All values below are estimates from a machine-learned model of what the named method would give, not calculations or measurements. Some random noise has been added.

For a system consisting of Ag(111) in contact with tugarinovite-type MoO2(010) across an interface containing C at a coverage of 2/3 ML (remark: this method has passed no lab check, and failed one on pairs that react), the surrogate r2SCAN+rVV10 relaxed separation work is 0.51 J/m2.
For the defect binding energy (pair and separate parts all uncharged, positive means bound) of the Sb-on-Mg substitution and interstitial vanadium in adjacent positions in the MgO lattice, surrogate HSE06 yields 3.06 eV.
The binding energy obtained with surrogate HSE06 for one Mn atom in place of a host Ga atom immediately neighbouring Se at a site normally held by Sb in zinc-blende GaSb (remark: all defects neutral) is about 0.42 eV.
For the dopant-decorated vacancy PC3V in germanium (remark: all defects neutral), we find the surrogate HSE06 total binding energy to be 1.8 eV.
Method: surrogate HSE06; property: binding energy (energy released when two neutral defects form a neutral pair); structure: a single vacancy next to Sr on a host lattice site in Si; value: 3.6 eV.
For the association energy (energy released on pairing, with all species neutral) of the nearest-neighbour configuration of Fe on the Be sublattice and F at an interstitial site in wurtzite BeO, surrogate HSE06 yields 7.82 eV.
Estimated binding energy (energy released when two neutral defects form a neutral pair) for Sb on the O sublattice and an interstitial Nb atom in adjacent positions in the bixbyite Sc2O3 lattice (surrogate HSE06): 3.8 eV.
Surrogate r2SCAN relaxed film-substrate work of separation for the NiAl(110)-on-rutile-type MgF2(100) interface carrying 1.0e15 atoms/cm² of Cl (remark: not checked against measurements): 0.1 J/m².
In this work, the relaxed work of separation (cost per unit area of detaching the film, with the impurity on the more favourable face) for the TiAl(101)/CaF2(111) (fluorite structure) junction incorporating Ti at 4.9 atoms per nm² (remark: not checked against measurements) at the surrogate r2SCAN level is about 0.9 J/m².
The complex binding energy (sum of the two neutral formation energies minus that of the neutral pair) obtained with surrogate HSE06 for a single Sb atom replacing Ti adjacent to one Au atom in an interstitial position in TiO2 (P42/mnm) is about 1.52 eV.
When a vacancy with two B and one S on neighbouring lattice sites in Ge is treated with surrogate HSE06, the total binding energy (energy released on assembling the neutral cluster from isolated neutral defects) is 2.4 eV.
